crystal  symmetry  method  states at Fermi level [per eV per atom]
Ho5Ge4B6Au10N5  I4/mmm  ML-r2SCAN meta-GGA  0.225